ML estimates for known or invented materials (not simulated directly).

ML-r2SCAN predicts that the magnesium beryllium fluoride MgBeF$_{4}$ [Pbcn, No. 60] has a mean longitudinal polar phonon of 73.4 meV. ML-r2SCAN predicts that SrMgS4O14 [P-1] has a mean longitudinal polar phonon of 49.3 meV.